Estimates from a network trained on simulations for possibly hypothetical materials (not calculations).

- AlLa (0 1 0) [Cmcm]: ML-r2SCAN+rVV10 work function 2.5 eV
- Ti<sub>2</sub>Li<sub>7</sub>Sr<sub>3</sub>Na<sub>3</sub>Br<sub>12</sub>Cl<sub>12</sub> [Imma], interstitial Li diffusion, ion charge: 1, path: the easiest: ML-HSE06 on a learned potential's paths migration barrier 0.3 eV
- ScGa<sub>3</sub> contact to GaSb(001): ML-r2SCAN with HSE06 band edges (remark: this method failed a lab check) electron barrier 0.2 eV
- YBaIO<sub>6</sub> [P-1], at 300 K: ML-r2SCAN isotopically pure lattice thermal conductivity 2.7 W/(m K)
- a-AsSe (atomic ratio As:Se = 51:49): ML-r2SCAN+rVV10 (remark: a learned potential made the glass) density 4.5 g/cm³
- Li<sub>2</sub>SO<sub>3</sub> [P-3]: ML-r2SCAN+rVV10 shear modulus 20 GPa
- Li3AlFe [Cmmm]: ML-r2SCAN shear modulus 22 GPa
- Nb<sub>16</sub>S<sub>7</sub> [I-43m], interstitial S diffusion, path: the easiest: ML-r2SCAN on a learned potential's paths migration barrier 1.5 eV
- Ba<sub>0.5</sub>Sr<sub>0.5</sub>ZrO<sub>3</sub>/Sr<sub>0.5</sub>Pb<sub>0.5</sub>Zr<sub>0.25</sub>Ti<sub>0.75</sub>O<sub>3</sub> on SrHfO<sub>3</sub>(001): an ML model of a dielectric-dependent hybrid+SOC (remark: this method failed a lab check) hole barrier from the first layer into the second -1.3 eV
- Cu<sub>8</sub>Yb<sub>3</sub>Si<sub>6</sub> (1 1 3) [Fmmm]: ML-r2SCAN work function 4.1 eV
- MgBe6C2N2 [R-3m], O on N's site: ML-HSE06 (remark: further charges may be stable) transition level above valence band (+1/0) 2.8 eV
- SnY<sub>3</sub>Te<sub>2</sub> [Fddd]: ML-r2SCAN+rVV10 formation energy -1.4 eV/atom
- Ag<sub>2</sub>ZnSiS<sub>4</sub>(010) with an AgCuS(100) overlayer: ML-r2SCAN+rVV10 (remark: this method failed a lab check) work of separation 0.6 J/m²
- CoFe [Pmma], Co migration by the vacancy mechanism, path: the easiest: ML-r2SCAN on a learned potential's paths migration barrier 1.2 eV
- V5FeRu6 [Cmmm], (010) surface: ML-r2SCAN work function 4.6 eV
- Bi<sub>4</sub>SnBa<sub>2</sub> [I4/mmm]: ML-r2SCAN+rVV10 estimated band gap 0.0 eV
- N [P4<sub>3</sub>2<sub>1</sub>2]: ML-r2SCAN+rVV10, quasi-harmonic to first order mean linear thermal expansion at 300 K by r2SCAN 32 10⁻⁶/K
- ferroelectric orthorhombic HfO<sub>2</sub>(110) with a BeO(11-20) overlayer: ML-r2SCAN+rVV10 (remark: this method failed a lab check) work of separation 1.7 J/m²
- Pt<sub>7</sub>Co<sub>11</sub>InTi<sub>5</sub> (1 1 0) [P4<sub>3</sub>22]: ML-r2SCAN work function 4.5 eV
- CdSiN<sub>2</sub> [Pmc2<sub>1</sub>]: ML-DD-RSH-CAM with spin-orbit coupling estimated band gap 2.8 eV
- GaNa<sub>3</sub>F<sub>6</sub> [Pna2<sub>1</sub>], native Ga interstitial (Ga<sub>i</sub>): ML-r2SCAN with HSE06 band edges (remark: further charges may be stable) transition level above valence band (+1/0) 7.0 eV
- monolayer SnSe/Ni(100): ML-r2SCAN+rVV10 with HSE06 band edges (remark: this method failed a lab check) electron barrier 0.5 eV
- ordered Ca<sub>4</sub>In<sub>0.5</sub>Ga<sub>0.5</sub> [R-3m]: ML-r2SCAN estimated band gap 0.0 eV
- C2/c V2Se9(110) on Pm-3m BaSnO3(110): ML-r2SCAN+rVV10 with HSE06 band edges valence offset (film less substrate) 2.1 eV